Surrogate-model predictions

Task: estimate the ML-predicted r2SCAN meta-GGA result for Vac$_{C}$-mediated Sc$_{C}$ diffusion in 4H-silicon carbide [P6$_{3}$mc, #186] (-1 charge state).
Answer: migration barrier 4.48 eV

Task: estimate the surrogate HSE06 hybrid DFT result for a complex of the nickel interstitial and a fluorine-for-oxygen substitution (Ni$_{i}$–F$_{O}$) in α-alumina [R-3c, #167] (remark: shallow levels aren't counted).
Answer: (2-/-) CTL above the VBM 7.91 eV

Task: estimate the surrogate HSE06 hybrid DFT result for Se on O's site next to interstitial Mn in HfO2 [Pca21].
Answer: E$_{b}$ for Fermi level at the host's own trapped hole's level (energy cost of separating the pair) -3.67 eV

Task: estimate the ML-predicted HSE06 hybrid DFT result for a complex of a titanium-for-zirconium substitution and an arsenic-for-hafnium substitution (Ti$_{Zr}$–As$_{Hf}$) in monoclinic ordered Hf$_{0.5}$Zr$_{0.5}$O$_{2}$ [Pc, #7] (ordered alloy phase).
Answer: E$_{b}$ for As$_{Hf}^{3-}$ + Ti$_{Zr}^{2-}$ → (As$_{Hf}$–Ti$_{Zr}$)$^{5-}$ (energy cost of separating the pair) -0.43 eV

Task: estimate the ML-estimated HSE06 hybrid DFT result for a complex of a tin-for-zirconium substitution and a scandium-for-zirconium substitution (Sn$_{Zr}$–Sc$_{Zr}$) in baddeleyite (zirconia) (remark: shallow levels aren't counted).
Answer: (-/0) CTL below the CBM 4.54 eV

Q: What does ML-predicted HSE06 hybrid DFT give for a complex of a hafnium-for-gallium substitution and a fluorine-for-nitrogen substitution (Hf$_{Ga}$–F$_{N}$) in wurtzite gallium nitride (remark: shallow levels aren't counted)?
A: The (+/3+) CTL above the VBM is 1.89 eV.

Q: What does ML-predicted HSE06 hybrid DFT give for a complex of the carbon interstitial and a hafnium-for-boron substitution (C$_{i}$–Hf$_{B}$) in h-boron nitride?
A: The E$_{b}$ for Fermi level in the middle of the gap (energy cost of separating the pair) is 1.69 eV.

Task: estimate the surrogate r2SCAN meta-GGA result for antimony interstitial migration in wurtzite aluminum nitride [P6$_{3}$mc, #186] (+1 charge state).
Answer: migration barrier 1.33 eV

Task: estimate the surrogate HSE06 hybrid DFT result for a complex of a phosphorus-for-oxygen substitution and a molybdenum-for-gallium substitution (P$_{O}$–Mo$_{Ga}$) in monoclinic gallium oxide (remark: shallow levels aren't counted).
Answer: (3+/5+) CTL below the CBM 2.9 eV

Task: estimate the estimated HSE06 hybrid DFT result for a complex of an iodine-for-oxygen substitution and a beryllium-for-silicon substitution (I$_{O}$–Be$_{Si}$) in alpha-quartz silica [P3$_{2}$21, #154].
Answer: E$_{b}$ for Fermi level in the middle of the gap (energy cost of separating the pair) 3.78 eV

Task: estimate the surrogate HSE06 hybrid DFT result for Pd migration by the interstitial mechanism in Si [Fd-3m] (diamond-cubic, charge +1).
Answer: migration barrier 0.28 eV